{"compound": "TaUK2O6", "space_group": "Fm-3m, No. 225", "system": "(1 0 0) slab", "method": "ML-DFT (r2SCAN)", "adsorption energy of F by r2SCAN [eV]": -1.15}
{"compound": "LiZn2GaSe4", "space_group": "I-42m", "system": "(102) surface", "method": "ML-RPBE", "adsorption energy of OH by RPBE [eV]": 0.87}
{"compound": "V4BC3", "space_group": "Pm-3m", "system": "(321) surface", "method": "ML-RPBE", "adsorption energy of OH by RPBE [eV]": -0.47}
{"compound": "AlAgScLa", "space_group": "F-43m, No. 216", "system": "(3 1 1) slab", "method": "ML-RPBE", "adsorption energy of CO by RPBE [eV]": -1.93}
{"compound": "IrNiGe", "space_group": "Pnma, No. 62", "system": "(2 1 0) slab", "method": "ML-DFT (r2SCAN)", "adsorption energy of O by r2SCAN [eV]": 0.48}
{"compound": "Ba9Pd4Hf2", "space_group": "I4/m, No. 87", "system": "(1 2 3) slab", "method": "ML-DFT (r2SCAN)", "adsorption energy of OH by r2SCAN [eV]": -2.48}
{"compound": "Ga2Pt3Er", "space_group": "P63/mmc, No. 194", "system": "(0001) slab", "method": "ML-DFT (r2SCAN)", "adsorption energy of F by r2SCAN [eV]": -1.70}
{"compound": "PdGaAl14", "space_group": "P4/mmm", "system": "(001) surface", "method": "an ML model of the study of adsorption in HSE06+D4 (starting from r2SCAN+rVV10's structures)", "adsorption energy of S by HSE06+D4 [eV]": -1.43}
{"compound": "LiO8", "space_group": "P2/m, No. 10", "system": "(0 0 1) slab", "method": "ML-DFT (r2SCAN)", "adsorption energy of CH3 by r2SCAN [eV]": 0.38}
{"compound": "Ga4Ti3Sc", "space_group": "Pmma, No. 51", "system": "(4 0 1) slab", "method": "ML-RPBE", "adsorption energy of N by RPBE [eV]": -1.86}
{"compound": "GaPd5Y", "space_group": "P4/mmm, No. 123", "system": "(0 0 1) slab", "method": "ML-DFT (r2SCAN)", "adsorption energy of H by r2SCAN [eV]": -0.56}
{"compound": "W2MoCr2VN8", "space_group": "P1, No. 1", "system": "(1 0 1) slab", "method": "ML-DFT (r2SCAN)", "adsorption energy of NH2 by r2SCAN [eV]": -1.11}
{"compound": "MnCo2N3", "space_group": "Imm2, No. 44", "system": "(1 0 1) slab", "method": "ML-RPBE", "adsorption energy of S by RPBE [eV]": -0.32}
{"compound": "Mn4HgBa6O15", "space_group": "R32, No. 155", "system": "(10-17) slab", "method": "an ML model of the study of adsorption in HSE06 (starting from r2SCAN's structures)", "adsorption energy of H by HSE06 [eV]": -1.50}
{"compound": "ScMgAl2", "space_group": "P4/mmm", "system": "(001) surface", "method": "an ML model of the study of adsorption in HSE06 (starting from r2SCAN+rVV10's structures)", "adsorption energy of O by HSE06 [eV]": -2.24}
{"compound": "Mn7Ge4", "space_group": "Cm, No. 8", "system": "(0 0 1) slab", "method": "ML-DFT (r2SCAN)", "adsorption energy of N by r2SCAN [eV]": -0.73}
{"compound": "Ir5Co24", "space_group": "I-43m, No. 217", "system": "(1 1 0) slab", "method": "ML-DFT (r2SCAN)", "adsorption energy of CH3 by r2SCAN [eV]": 0.20}
{"compound": "CoFe2B2", "space_group": "P4/mbm, No. 127", "system": "(2 0 1) slab", "method": "ML-RPBE", "adsorption energy of CH3 by RPBE [eV]": 0.59}
{"compound": "RuBaO3", "space_group": "R-3m, No. 166", "system": "(10-11) slab", "method": "an ML model of the study of adsorption in HSE06+D4 (starting from r2SCAN's structures)", "adsorption energy of H by HSE06+D4 [eV]": -1.03}
{"compound": "BeScSi", "space_group": "I41md, No. 109", "system": "(3 0 1) slab", "method": "ML-DFT (r2SCAN)", "adsorption energy of O by r2SCAN [eV]": -2.87}
{"compound": "Sc2Mn4Al3C3", "space_group": "Cmcm", "system": "(131) surface", "method": "ML-DFT (r2SCAN)", "adsorption energy of N by r2SCAN [eV]": -1.77}
{"compound": "Al3Fe4Si", "space_group": "C2/m, No. 12", "system": "(1 0 0) slab", "method": "ML-DFT (r2SCAN)", "adsorption energy of H2O by r2SCAN [eV]": -0.64}
{"compound": "MoAs2", "space_group": "C2/m, No. 12", "system": "(2 0 -1) slab", "method": "ML-DFT (r2SCAN)", "adsorption energy of H by r2SCAN [eV]": 0.01}
{"compound": "Zn2La8Si", "space_group": "C2/m, No. 12", "system": "(0 0 1) slab", "method": "ML-DFT (r2SCAN)", "adsorption energy of Cl by r2SCAN [eV]": -3.17}